Estimates from a network trained on simulations for real and hypothetical materials

Task: estimate the ML-r2SCAN+rVV10 with HSE06 band edges result for a film of F-43m ZnS(111)A on P-1 Te3SeO8(001).
Answer: valence band offset ΔEv (positive if lower in the substrate) 1.44 eV

Task: estimate the ML-r2SCAN+rVV10 with HSE06 band edges result for a film of Fm-3m ZrO2(110) on Pnma GeS(100).
Answer: valence band offset ΔEv (positive if lower in the substrate) -2.71 eV

Q: What does ML-r²SCAN give for W in Al at 750 K?
A: The segregation free energy at grain boundaries (ΔF_seg) is -0.35 eV.

Q: What does ML-r²SCAN give for orthorhombic Cu2Ga2O5 [No. 33] (temperature: 300)?
A: The average lattice thermal conductivity κL at room temperature without isotope scattering (Boltzmann transport equation, r2SCAN) is 5.6 W m-1 K-1.

Q: What does ML-r²SCAN give for orthorhombic YNbZn4Pd13Au2 [No. 62]?
A: The Drude plasma frequency is 2.97 eV.

Q: What does ML-r²SCAN give for amorphous Zr0.34Bi0.26Te0.25Hf0.15O1.87 (remark: a learned potential made the glass)?
A: The static dielectric constant ε0 is 20.7.

Q: What does ML-r2SCAN+rVV10 give for Fm-3m Rh2P(110) on C2/c SrAl4O7(110), fit 2 (remark: this method failed a lab check)?
A: The work of separation per unit area is 1.44 J/m^2.

Task: estimate the ML-RPBE result for the (01-12) surface of Y10Ni14P20Rh21 [P3m1].
Answer: adsorption energy of OH calculated with the RPBE functional -1.05 eV